A machine-learned model estimated all of the following values to approximate the stated functional; they are not calculations or measurements. Some random noise has been added.

Within ML-predicted HSE06, the binding energy for one Mn atom adsorbed on the sheet in the first coordination shell of a single Na atom replacing Te in monolayer MoTe2 (remark: all defects neutral) comes to 1.5 eV.
With the ML-predicted r2SCAN functional, the interfacial work of separation for a film of Nb(110) on Ta2B(101) (CuAl2 structure) with 4.6e14 F atoms per square centimetre at the interface (remark: not checked against measurements) works out to 2.32 J/m².
According to ML-predicted r2SCAN, the segregation energy (minimum dopant energy over interface sites minus its energy within the semiconductor) for an interstitial vanadium atom at the interface between HfN and Si(111) (remark: an idealized interface) equals about -1.5 eV.
Entry for the nearest-neighbour configuration of a single Cr interstitial and interstitial H in silicon (remark: all defects neutral): ML-predicted HSE06 pairwise binding energy = 1.40 eV.
Modelling Sc on the In sublattice next to H occupying one O site in InGaZnO4 (P2/m) with ML-predicted HSE06, one finds that the neutral complex binding energy is -0.07 eV.
Turning to In on the Te sublattice next to the Sb-on-Te substitution in monolayer MoTe2, the ML-predicted HSE06 neutral-pair binding energy amounts to 0.7 eV.
In this work, the binding energy (energy released when two neutral defects form a neutral pair) for substitutional Ge on the Si site in the first coordination shell of substitutional Sc in Si at the ML-predicted HSE06 level is about 0.3 eV.
